A fitted model's guesses for materials that may not exist (not first-principles results)

| Crystal | Symmetry | Method | Volume-normalized absorption cross section of a small nanosphere in water (700–1350 nm) [μm²/μm³] |
|---|---|---|---|
| V-Ta-Ti-Ga compound VTaTiGa | F-43m | ML-r²SCAN | 4.09 |
| Y4RhCu2Zn | R-3m | ML-r²SCAN | 8.00 |
| silver tungsten germanide Ag2W4Ge5 | C2/m | ML-r²SCAN | 3.77 |
| Y16Ge13Te10Au3 | R-3m | ML-r²SCAN | 5.73 |
| ScMg2Au8 | Imm2 | ML-r²SCAN | 3.84 |
| actinium nickel silicide Ac2Ni12Si7 | P-6 | ML-r²SCAN | 5.77 |
| La2Cr2AsO2S | Pmma | ML-r²SCAN | 4.98 |
| Sc-Ag-Cu compound Sc2AgCu3 | Fmmm | ML-r²SCAN | 4.68 |